Every entry in this file is a machine-learned estimate of what the listed functional would return, not a calculated or measured result. Some random noise has been added.

In ML-predicted HSE06, the stepwise interstitial binding energy associated with Si containing interstitial Ta attached to a complex of one vacancy and three Al on adjoining lattice sites (remark: all defects neutral) is 2.37 eV.
Going by ML-predicted r2SCAN, the dopant segregation energy (positive if the dopant prefers the semiconductor interior to every interface site) for a substitutional In atom at the interface of Si(001) with an overlayer of TiSb (remark: an idealized interface) should be about -1.6 eV.
In the case of the Sc interstitial at the buried interface of Ni3Ge-covered Ge(001) (remark: an idealized interface), the energy of segregation (dopant at the optimal interface site minus dopant in the semiconductor) from ML-predicted r2SCAN is about -3.11 eV.
The separation energy per unit area (after relaxation, impurity kept on the side that minimizes the energy) obtained with ML-predicted r2SCAN for Al(111) deposited over Si at a coverage of 0.42 ML on CrB-type TaB(111) (remark: not checked against measurements) is 1.5 J/m2.
The predicted binding energy (neutral pair relative to its separate neutral parts, positive if bound) for S on the As sublattice and Br at a site normally held by As on neighbouring sites in InGaAs2 (P-4m2), using ML-predicted HSE06, is about 0.3 eV.
ML-predicted r2SCAN impurity-modified work of separation for the interface between Pd(001) and bixbyite-type In2O3(110) containing an amount of B equivalent to 0.89 ML (remark: not checked against measurements): 1.8 J/m2.
With exchange and correlation described by ML-predicted HSE06, the neutral-state binding energy for substitutional In with one Be atom in place of a host Si atom as its nearest neighbour in Si is about 1.0 eV.
The interfacial segregation energy (energy at the preferred interface site, taking the semiconductor interior as zero) obtained with ML-predicted r2SCAN for B on the Ge sublattice at the boundary between Ge(111) and a film of PtGe2 (remark: an idealized interface) is about -0.1 eV.
Question: For an interstitial Zr atom paired with a single Fe interstitial at nearest-neighbour distance in germanium (remark: all defects neutral), what is the defect-defect binding energy in ML-predicted HSE06? Answer: 2.0 eV.
The value we adopt for the ML-predicted HSE06 binding energy (separated minus paired, all defects neutral) of a complex of the Zn_i defect and the Ru interstitial at nearest-neighbour separation in SiGe, ordered as zinc blende (the real alloy is random) is 0.6 eV.
Method: ML-predicted r2SCAN; property: work of separation; structure: In(101)/ζ-Fe2N-type Mo2C(111) with N at an areal density of 9.2 nm^-2 between film and substrate (remark: not checked against measurements); value: 1.0 J/m2.
This section concerns an extra Ti atom between lattice sites and the Mn interstitial side by side in La2O3 (P-3m1), whose neutral-pair binding energy in ML-predicted HSE06 is 1.8 eV.
Using ML-predicted r2SCAN, we find that the segregation energy (negative when the best interface site is more stable than a site inside the semiconductor) for the WSi2/Si(001) interface with Mo at an interstitial site (remark: an idealized interface) is -2.8 eV.
Method: ML-predicted HSE06; property: binding energy (drop in energy from two distant neutral defects to one neutral pair); structure: the Co_i defect and substitutional H on the N site side by side in BN (P63/mmc); value: 5.59 eV.
Here the interfacial segregation energy (energy at the preferred interface site, taking the semiconductor interior as zero) for the Ni interstitial in the interfacial region of amorphous HfO1.22N0.52/SiGe(001) (remark: an idealized interface; a learned potential made the glass) is given by ML-predicted r2SCAN as about -0.4 eV.
Property: pair binding strength (energy by which the neutral pair lies below its separate neutral constituents); system: Hf at an interstitial site immediately neighbouring Cd occupying one Zr site in ZrO2; ML-predicted HSE06 value: 7.55 eV.
This section concerns MoSi-ended A15-type Mo3Si(001) covered first with 9.3 atoms of Zr per square nanometre and then with In(101) (remark: not checked against measurements), whose interfacial work of separation in ML-predicted r2SCAN is about 2.34 J/m2.
